Surrogate-model predictions for known or invented materials:

According to ML-r2SCAN+rVV10, the SrF$_2$ (110) [Fm-3m]/PdCu$_3$ (100) [Pm-3m] interface (remark: this method failed a lab check) has a work of separation of 0.73 J m⁻².
According to ML-r2SCAN+rVV10, francium silver arsenide (Fr$_3$Ag$_3$As$_2$) in R-3m has a predicted band gap of 1.38 eV.
At the ML-RPBE level, the (0001) surface of TiSe2 in P-3m1 shows a ΔE_O (RPBE) of 1.83 eV.
At the ML-DFT-r2SCAN level, Cu$_5$InSi$_2$Se$_8$ in P1 shows an enthalpy of formation of -0.41 eV per atom.
At the ML-r2SCAN+rVV10 with HSE06 band edges level, monolayer ZrS2 on Td-WTe2 (remark: this method failed a lab check) shows a Schottky barrier to the conduction band of 0.26 eV.
At the ML-DFT-r2SCAN level, melt-quenched amorphous HfO$_2$-Lu$_2$O$_3$-SiO$_2$ (molar ratio 68.3:24.2:7.5) (remark: a learned potential made the glass) shows a static relative permittivity of 16.4.
At the ML-DFT-r2SCAN level, NiCo3S4 in Cm shows an enthalpy of formation of -0.46 eV per atom.
At the ML-r2SCAN+rVV10 level, Mg$_2$GeS$_4$ in Cmmm shows an electron effective mass of 0.40 m_0.
According to ML-DFT-r2SCAN, the (1 0 0) surface of magnesium beryllium sulfide (MgBeS$_2$) in Pmc2$_1$ (from the bulk band edges) has an ionization potential (IP) of 6.52 eV.
According to ML-HSE06+SOC, the GaAs$_{0.8125}$P$_{0.1875}$/In$_{0.875}$Al$_{0.125}$P heterojunction on InP(110) (remark: this method failed a lab check) has an electron barrier from GaAs$_{0.8125}$P$_{0.1875}$ into In$_{0.875}$Al$_{0.125}$P of 0.34 eV.
According to ML-DFT-r2SCAN, the (01-12) surface of TlAl2S3 in P-3m1 has a specific surface energy of 0.21 J m⁻².
At the ML-r2SCAN+rVV10 level, Mg$_4$Sb$_2$Te in I-42d shows an effective mass of a hole (m*$_h$) of 0.62 m_0.
According to ML-r2SCAN+rVV10, the (1 1 0) surface of ZrPd$_2$ intermetallic in Immm has an electron work function of 4.19 eV.
At the ML-DFT-r2SCAN level, LiNH2 in I-4 shows a mean linear CTE at room temperature of 27.0 ppm/K.
According to ML-DFT-r2SCAN, a Pt$_2$Sn$_3$/Ga$_2$AsP (001) stack has an interfacial energy σ of 0.85 J m⁻².
According to ML-r2SCAN+rVV10, Ru (0001)/rutile-type SnO$_2$ (100) (remark: this method failed a lab check) has a work of separation of 2.23 J m⁻².